{"formula": "amorphous 56.5SiO2·38.7MgO·4.7Sc2O3", "xc": "ML-r2SCAN meta-GGA", "remark": "a learned potential made the glass", "formation energy [eV/atom]": -2.99}
{"formula": "amorphous 66.3SiO2·20.7MgO·8.7Ta2O5·4.3ZrO2", "xc": "ML-r2SCAN+rVV10", "remark": "a learned potential made the glass", "density [g/cm³]": 3.56}
{"formula": "Co41Fe17Hf14P28 metallic glass", "xc": "ML-r2SCAN meta-GGA", "remark": "a learned potential made the glass; the modulus is about 15% above a fully relaxed glass's", "Young's modulus [GPa]": 165}
{"formula": "Zr3SiTe2PAuN", "sg": "Amm2", "case": "(011) surface", "xc": "ML-r2SCAN meta-GGA", "work function [eV]": 4.54}
{"formula": "B9Ir35N6", "sg": "P63mc", "xc": "ML-r2SCAN meta-GGA", "predicted band gap [eV]": 0.00}
{"formula": "F4IK", "sg": "I4/mcm", "xc": "ML-HSE06 hybrid DFT", "predicted band gap [eV]": 4.60}
{"formula": "a-(ZrO2)0.969(Bi2O3)0.031", "xc": "ML-r2SCAN meta-GGA", "remark": "a learned potential made the glass", "static dielectric constant": 24.7}
{"formula": "YF3", "sg": "P63/mmc", "xc": "ML-r2SCAN meta-GGA", "electronic permittivity by r2SCAN": 2.53}
{"formula": "BaSbSe2F (2L)", "xc": "ML-r2SCAN+rVV10", "remark": "this method failed a lab check", "work of separation [J/m²]": 0.332}
{"formula": "S4SiTl2Zn (1 1 2)", "sg": "I-4", "xc": "ML-r2SCAN+rVV10", "surface energy [J/m²]": 0.39}
{"formula": "KTaO3/La0.5Y0.5Sc0.5Lu0.5O3 on K0.5Ag0.5TaO3(001)", "xc": "an ML model of a dielectric-dependent hybrid+SOC", "remark": "this method failed a lab check", "electron barrier from the first layer into the second [eV]": 3.12}
{"formula": "CoNiZn2", "sg": "I4/mmm", "xc": "ML-HSE06 hybrid DFT", "predicted band gap [eV]": 0.00}
{"formula": "a-Al0.81Sn0.19O1.241N0.236", "xc": "ML-r2SCAN meta-GGA", "remark": "a learned potential made the glass", "static dielectric constant": 10.6}
{"formula": "Np4S3Zr4", "sg": "P2_1/m", "case": "S_Zr + Zr_S antisite pair, charge: 0", "xc": "ML-r2SCAN+rVV10", "energy to exchange two nearby atoms [eV]": 2.50}
{"formula": "Al2O7Si2", "sg": "C2/m", "xc": "ML-r2SCAN meta-GGA", "electronic permittivity": 2.88}
{"formula": "Immm Na2PtO2(001) on I41/amd HfSiO4(101)", "xc": "ML-r2SCAN+rVV10 with HSE06 band edges", "valence offset (film less substrate) [eV]": 2.11}
{"formula": "Cs2BiSb", "sg": "P21/c", "xc": "ML-r2SCAN meta-GGA", "bulk modulus [GPa]": 10.4}
{"formula": "N2TiV2 (1 0 3)", "sg": "Immm", "xc": "ML-r2SCAN meta-GGA", "surface energy [J/m²]": 1.92}
{"formula": "LiS4TlY2", "sg": "Cmcm", "xc": "ML-r2SCAN meta-GGA", "bulk modulus [GPa]": 49.6}
{"formula": "AgBeCuSiTe4", "sg": "I-4", "case": "vacant Si site", "xc": "ML-HSE06 hybrid DFT", "remark": "further charges may be stable", "transition level above valence band (0/-1) [eV]": 0.43}
{"formula": "Ir(001) coating on ZnF2(110)", "xc": "ML-r2SCAN+rVV10", "remark": "this method failed a lab check", "work of separation [J/m²]": 0.87}
{"formula": "AsBaLi", "sg": "P-6m2", "case": "S incorporated on the As sublattice", "xc": "ML-HSE06 hybrid DFT", "remark": "further charges may be stable", "transition level above valence band (+1/0) [eV]": 1.16}
{"formula": "amorphous 63SiO2·25CaO·12ZrO2", "xc": "ML-r2SCAN+rVV10", "remark": "a learned potential made the glass", "density [g/cm³]": 2.89}
{"formula": "InV6W3", "sg": "P4/mmm", "xc": "ML-r2SCAN meta-GGA", "bulk modulus [GPa]": 193}
{"formula": "BeHf6N4", "sg": "C2/m", "xc": "ML-r2SCAN meta-GGA", "predicted band gap [eV]": 0.00}
{"formula": "O3PrSc", "sg": "Pnma", "xc": "ML-r2SCAN meta-GGA", "static dielectric constant": 24.5}
{"formula": "single-layer GeS in contact with Bi(0001)", "xc": "ML-r2SCAN+rVV10 with HSE06 band edges", "remark": "this method failed a lab check", "electron barrier [eV]": 1.06}
{"formula": "Sc2Te3", "sg": "R-3", "xc": "ML-r2SCAN+rVV10", "formation energy [eV per atom]": -1.44}
{"formula": "largely disordered Al3Ir on amorphous ZrO2 with 2 O/nm² between them", "xc": "ML-r2SCAN meta-GGA", "remark": "a learned potential made the glass", "unrelaxed work of separation [J/m²]": 3.45}
{"formula": "Mg3Os3GaSr2", "sg": "P-62m", "case": "(11-21) surface", "xc": "ML-r2SCAN meta-GGA", "surface energy [J/m²]": 0.91}
{"formula": "Pnma Pt2Ge3(100) on P41212 SiO2(101)", "xc": "ML-r2SCAN+rVV10 with HSE06 band edges", "remark": "this method failed a lab check", "electron barrier [eV]": 3.52}
{"formula": "B2Ce2Ir5", "sg": "R-3m", "xc": "ML-r2SCAN meta-GGA", "plasma frequency [eV]": 1.88}